A fitted model's guesses:

Crystal  Space group  Method  Static dielectric constant ε_0
BaSi2GeO6  P2  ML-r2SCANh  7.9
Sb2Ge2O7  C2/c  ML-r2SCAN  11.0